Surrogate-model predictions for possibly hypothetical materials (not simulated directly):

With ML-HSE06 + spin-orbit coupling, we obtain for In0.375Al0.625P/GaAs0.625Sb0.375 on GaAs(001) an estimated bandgap of GaAs0.625Sb0.375 of 0.86 eV.
With ML-HSE06 + spin-orbit coupling, we obtain for the AlSb0.9375P0.0625/In0.25Al0.5625Ga0.1875As heterojunction, strained to MgSe0.1875Te0.8125 (110) an estimated bandgap of In0.25Al0.5625Ga0.1875As of 0.360 eV.
With ML-HSE06 + spin-orbit coupling, we obtain for the CdSe/In0.375Al0.625As0.6875Sb0.3125 heterojunction, strained to InAs (001) an estimated bandgap of In0.375Al0.625As0.6875Sb0.3125 of 1.11 eV.
With ML-HSE06 + spin-orbit coupling, we obtain for the Al0.75Ga0.25As0.3125Sb0.6875/InP0.875As0.125 heterojunction, strained to In0.875Al0.125As (001) an estimated bandgap of InAs0.125P0.875 of 1.01 eV.
Calculations on the CdSe/GaP0.4375As0.5625 heterojunction, strained to CdSe0.6875Te0.3125 (001) with ML-HSE06 + spin-orbit coupling yield an estimated bandgap of GaAs0.5625P0.4375 of 0.324 eV.
With ML-HSE06 + spin-orbit coupling, we obtain for the In0.75Ga0.25As0.3125P0.6875/InAs heterojunction, strained to GaAs (001) an estimated bandgap of InAs of 0.360 eV.
Calculations on the Al0.3125Ga0.6875As0.4375P0.5625/Al0.6875In0.3125As heterojunction, strained to GaAs (001) with ML-HSE06 + spin-orbit coupling yield an estimated bandgap of In0.3125Al0.6875As of 1.72 eV.
With ML-HSE06 + spin-orbit coupling, we obtain for the In0.4375Al0.5625As0.4375Sb0.5625/In0.1875Al0.6875Ga0.125As0.5625Sb0.4375 heterojunction, strained to InAs (001) an estimated bandgap of In0.1875Al0.6875Ga0.125As0.5625Sb0.4375 of 1.27 eV.
With ML-HSE06 + spin-orbit coupling, we obtain for the Al0.4375In0.5625P/Al0.625Ga0.375As0.5625Sb0.4375 heterojunction, strained to AlAs (110) an estimated bandgap of Al0.625Ga0.375As0.5625Sb0.4375 of 1.08 eV.
Calculations on the Mg0.9375Zn0.0625S/Al0.875Ga0.125As0.8125P0.1875 heterojunction, strained to AlAs (001) with ML-HSE06 + spin-orbit coupling yield an estimated bandgap of Al0.875Ga0.125As0.8125P0.1875 of 2.03 eV.
Calculations on the In0.1875Al0.8125As0.4375Sb0.5625/In0.1875Al0.1875Ga0.625As heterojunction, strained to ZnSe (110) with ML-HSE06 + spin-orbit coupling yield an estimated bandgap of In0.1875Al0.1875Ga0.625As of 1.36 eV.
With ML-HSE06 + spin-orbit coupling, we obtain for In0.5Ga0.5P/CdS0.75Te0.25 on GaAs(110) an estimated bandgap of CdS0.75Te0.25 of 1.30 eV.
Calculations on the Ga0.75Al0.25As/Al0.75In0.25P heterojunction, strained to GaP (001) with ML-HSE06 + spin-orbit coupling yield an estimated bandgap of In0.25Al0.75P of 2.00 eV.
Calculations on the In0.25Ga0.75As0.75Sb0.25/Sn0.09375Ge0.90625 heterojunction, strained to AlAs (001) with ML-HSE06 + spin-orbit coupling yield an estimated bandgap of Ge0.90625Sn0.09375 of 0.364 eV.
With ML-HSE06 + spin-orbit coupling, we obtain for the Ge0.84375Si0.15625/Ge0.25Si0.75 heterojunction, strained to In0.5Ga0.5P (001) an estimated bandgap of Si0.75Ge0.25 of 0.79 eV.
Calculations on AlAs0.25Sb0.75/In0.3125Al0.125Ga0.5625Sb on InP(001) with ML-HSE06 + spin-orbit coupling yield an estimated bandgap of In0.3125Al0.125Ga0.5625Sb of 0.537 eV.